# Neural-network predictions for materials that may not exist (not calculations)

When orthorhombic SrSe3 (Aea2) is calculated with ML-r²SCAN+rVV10, the calculated density is 4.73 g cm⁻³.
When K2AuUBr6 (I4/m) is calculated with ML-DFT-HSE06, the estimated SOC-corrected band gap is 2.36 eV.
We ran ML-DFT-HSE06 on monoclinic BiInO3 (C2/m) and found that its estimated Eg^dir is 3.63 eV.
We ran ML-DFT-r2SCAN on the neutral P vacancy in rhombohedral Hf3P4 (R-3m) and found that its change in net magnetic moment per vacancy is -0.001 Bohr magnetons.